Formula; Space group; System; Theory; Remark; Result
ordered ScAl₀.₂₅Ga₀.₇₅; Pmm2; -; ML-r²SCAN; -; incompressibility 81 GPa
sodium copper chromium fluoride (Na₂CuCrF₇); Pnma; at T = 300 K; ML-r2SCAN+U; -; lattice thermal conductivity without isotope scattering 1.52 W m-1 K-1
Sn₁₉Ge₃₄Se₃₉S₈ glass; -; -; ML-r2SCAN+rVV10; a learned potential made the glass; formation energy -0.19 eV/atom
nickel mercury aluminum selenide (NiHg₂AlSe₄); I-4; -; ML-r2SCAN, quasi-harmonic to first order; -; mean linear thermal expansion coefficient at 300 K from r2SCAN 6.8 ppm/K
amorphous Si62Zn38 oxynitride with 22% N; -; -; an ML model of a learned potential; -; mass density ρm 3.04 g/cm3
Ca23Si8XeO40; P4; -; ML-r²SCAN; -; predicted bandgap energy 3.05 eV
CaPbF₆ (calcium hexafluoroplumbate); R-3; -; ML-r2SCAN+rVV10; -; incompressibility 15.9 GPa
amorphous Si90Sc10 oxide; -; -; an ML model of a learned potential; -; mass density ρm 2.27 g/cm3